Estimated by a model fitted to DFT

Crystal  Symmetry  Case  Theory  Remark  Result
α-quartz SiO2  P3221  Ag on Si's site next to Mg on Si's site  ML-HSE06  shallow levels aren't counted  (0/1-) defect level above the top of the valence band 1.87 eV
tetragonal titanium oxide (TiO2)  I41/amd  Ti-vacancy-assisted migration of Ti-site Be, anatase, -6 charge state  ML-predicted HSE06  -  migration barrier 1.74 eV
BeO  P63mc  Re migration by the interstitial mechanism, wurtzite, charge 0  estimated HSE06  -  migration barrier 1.56 eV
aluminum nitride (AlN)  -  aluminum divacancy (v_Al–v_Al)  ML-predicted HSE06  -  E_b for v_Al²⁻ + v_Al²⁻ ⇌ (v_Al–v_Al)⁴⁻ (positive = bound) -1.03 eV
CaF2  Fm-3m  As on Ca's site next to interstitial Ni  estimated HSE06  -  E_b for As_Ca⁰ + Ni_i⁰ ⇌ (As_Ca–Ni_i)⁰ (positive = bound) 1.86 eV
α-quartz GeO2  -  Hf-As pair (Hf_Ge–As_O)  ML-predicted HSE06  shallow levels aren't counted  (3+/2+) defect level above the top of the valence band 1.25 eV
Ge  -  migration of the C interstitial, -2 charge state  estimated r²SCAN  -  migration barrier 0.62 eV
orthorhombic hafnium oxide (HfO2)  Pca21  C-Ag pair (C_O–Ag_Hf)  ML-predicted HSE06  -  E_b for Fermi energy at mid-gap (positive = bound) 3.67 eV
Si  -  Ru-Pd pair (Ru_Si–Pd_Si)  ML-predicted HSE06  shallow levels aren't counted  (1+/0) defect level above the top of the valence band 0.68 eV
c-In2O3  -  Ti-Se pair (Ti_In–Se_O)  surrogate HSE06  shallow levels aren't counted  (7+/5+) defect level above the top of the valence band 0.36 eV
2H-WS2  -  Co-Mn pair (Co_i–Mn_W)  surrogate HSE06  -  E_b for neutral pair from neutral constituents (positive = bound) 1.08 eV
monoclinic hafnium zirconium oxide (HfZrO4)  Pc  Ti-C pair (Ti_Hf–C_Hf), an ordered alloy  surrogate HSE06  shallow levels aren't counted  (1+/0) defect level above the top of the valence band 0.97 eV
zinc-blende InP  F-43m  Re on In's site next to interstitial N  surrogate HSE06  -  E_b for neutral pair from neutral constituents (positive = bound) 1.2 eV
monoclinic ZrO2  P21/c  Cu-Fe pair (Cu_i–Fe_Zr)  ML-HSE06  shallow levels aren't counted  (1-/3-) defect level above the top of the valence band 5.06 eV
β-Ga2O3  C2/m  N-S pair (N_i–S_O)  surrogate HSE06  -  E_b for S_O⁰ + N_i¹⁺ ⇌ (S_O–N_i)¹⁺ (positive = bound) 0.23 eV
4H-SiC  P63mc  Cl-F pair (Cl_i–F_C)  estimated HSE06  shallow levels aren't counted  (1+/0) defect level below the bottom of the conduction band 0.88 eV
2H-WSe2  -  Fe-vacancy pair (Fe_i–v_Se)  ML-estimated HSE06  shallow levels aren't counted  (1+/0) defect level above the top of the valence band 0.73 eV
2H-MoS2  P63/mmc  Nb-In pair (Nb_Mo–In_Mo)  ML-HSE06  -  E_b for In_Mo¹⁻ + Nb_Mo¹⁻ ⇌ (In_Mo–Nb_Mo)²⁻ (positive = bound) -0.49 eV
hexagonal BN  -  La-C pair (La_B–C_B)  estimated HSE06  -  E_b for neutral pair from neutral constituents (positive = bound) 0.92 eV
θ-Al2O3  C2/m  F on O's site next to interstitial Be  ML-estimated HSE06  -  E_b for F_O¹⁺ + Be_i²⁺ ⇌ (F_O–Be_i)³⁺ (positive = bound) -1.09 eV
monoclinic indium gallium zinc oxide (InGaZnO4)  P2/m  Ge-Be pair (Ge_Zn–Be_In), an ordered alloy  surrogate HSE06  -  E_b for Fermi energy at the valence band edge (positive = bound) -0.21 eV
gallium nitride (GaN)  -  Ga-Cu pair (Ga_i–Cu_i)  surrogate HSE06  -  E_b for Cu_i¹⁻ + Ga_i¹⁺ ⇌ (Cu_i–Ga_i)⁰ (positive = bound) 1.66 eV
ceria (CeO2)  Fm-3m  Li-F pair (Li_Ce–F_O)  ML-estimated HSE06  shallow levels aren't counted  (0/2-) defect level above the top of the valence band 1.37 eV
cubic copper oxide (Cu2O)  Pn-3m  migration of the Pt interstitial, cuprite, +2 charge state  surrogate r²SCAN  -  migration barrier 1.01 eV